Within ML-r2SCAN meta-GGA, La2Fe2Ga in Immm is found to have a lowest plasma frequency ω_p of 1.8 eV.
FeMgBa2 in R3m, no. 160 was studied in ML-r2SCAN+rVV10, where its lowest plasma frequency ω_p equals 1.2 eV.
Within ML-r2SCAN meta-GGA, Y4OAu2Ga in R-3m is found to have a lowest plasma frequency ω_p of 3.1 eV.
Within ML-r2SCAN meta-GGA, AlGaTiSc in I-4m2, no. 119 is found to have a lowest plasma frequency ω_p of 2.4 eV.
Ga2PtZnSn2 in P-6m2, no. 187 was studied in ML-r2SCAN meta-GGA, where its lowest plasma frequency ω_p equals 5.2 eV.
IrFeLaGe2 in I-4m2, no. 119 was studied in ML-r2SCAN meta-GGA, where its lowest plasma frequency ω_p equals 1.7 eV.
In2Ag5Y in Immm, no. 71 was studied in ML-r2SCAN meta-GGA, where its lowest plasma frequency ω_p equals 4.8 eV.
Within ML-r2SCAN meta-GGA, Y4InSi3 in P4/mmm is found to have a lowest plasma frequency ω_p of 2.3 eV.
GaCo4Mn2 in P21/m, no. 11 was studied in ML-r2SCAN meta-GGA, where its lowest plasma frequency ω_p equals 3.6 eV.
Within ML-r2SCAN meta-GGA, Cu22ZrSi3N in P-3m1, no. 164 is found to have a lowest plasma frequency ω_p of 3.5 eV.
Within ML-r2SCAN meta-GGA, RhZr3N in Cmcm, no. 63 is found to have a lowest plasma frequency ω_p of 2.4 eV.
VRuAs in P-62m was studied in ML-r2SCAN meta-GGA, where its lowest plasma frequency ω_p equals 1.4 eV.
Ag6Re2TbBa24P3 in Pm, no. 6 was studied in ML-r2SCAN meta-GGA, where its lowest plasma frequency ω_p equals 0.6 eV.
Ga4Ca3Pd2 in P-3m1, no. 164 was studied in ML-r2SCAN meta-GGA, where its lowest plasma frequency ω_p equals 3.5 eV.
Tl2SiS in P21/m, no. 11 was studied in ML-r2SCAN+rVV10, where its lowest plasma frequency ω_p equals 0.9 eV.
Np2AuI8 in P-1, no. 2 was studied in ML-r2SCAN+rVV10, where its lowest plasma frequency ω_p equals 0.1 eV.
Ir4Co5Sc6Mg2 in P-6, no. 174 was studied in ML-r2SCAN meta-GGA, where its lowest plasma frequency ω_p equals 1.7 eV.
Tc2NiCsO8 in P-1, no. 2 was studied in ML-r2SCAN+U, where its lowest plasma frequency ω_p equals 0.3 eV.
Within ML-r2SCAN meta-GGA, Al4Fe2Ta in I4/mmm, no. 139 is found to have a lowest plasma frequency ω_p of 2.2 eV.
GaNb2Ti in P4/mmm, no. 123 was studied in ML-r2SCAN meta-GGA, where its lowest plasma frequency ω_p equals 3.9 eV.
Hg6Ag2GaMg in P2, no. 3 was studied in ML-r2SCAN meta-GGA, where its lowest plasma frequency ω_p equals 5.1 eV.
Within ML-r2SCAN meta-GGA, CoTa3B5 in R32, no. 155 is found to have a lowest plasma frequency ω_p of 2.8 eV.
NiRh9 in C2/m, no. 12 was studied in ML-r2SCAN meta-GGA, where its lowest plasma frequency ω_p equals 5.3 eV.
Within ML-r2SCAN meta-GGA, Mn5VMo2 in I4/mmm, no. 139 is found to have a lowest plasma frequency ω_p of 3.5 eV.
Ti5Si3N in P63/mcm was studied in ML-r2SCAN meta-GGA, where its lowest plasma frequency ω_p equals 2.2 eV.
Ga3Mg2Sc in P4/mmm, no. 123 was studied in ML-r2SCAN meta-GGA, where its lowest plasma frequency ω_p equals 5.6 eV.
Within ML-r2SCAN meta-GGA, Pt6Fe5Ge in Immm, no. 71 is found to have a lowest plasma frequency ω_p of 4.4 eV.
Within ML-r2SCAN meta-GGA, Ga2Co5Sm2 in R-3m, no. 166 is found to have a lowest plasma frequency ω_p of 1.8 eV.
TaCo2LaSi in P4/nmm, no. 129 was studied in ML-r2SCAN meta-GGA, where its lowest plasma frequency ω_p equals 1.7 eV.
Within ML-r2SCAN meta-GGA, Cu4Hf5Te in P4/mmm, no. 123 is found to have a lowest plasma frequency ω_p of 1.5 eV.
Within ML-r2SCAN meta-GGA, W3Nb45K2 in P2/m, no. 10 is found to have a lowest plasma frequency ω_p of 2.9 eV.
Zr37N38 in R-3, no. 148 was studied in ML-r2SCAN meta-GGA, where its lowest plasma frequency ω_p equals 3.9 eV.